Calculated results with some random noise added

1. α-SnO (P4/nmm), In on Sn's site next to a vacancy of Sn: approximate HSE06 pair binding energy for neutral pair from neutral constituents (energy released on pairing) 0.22 eV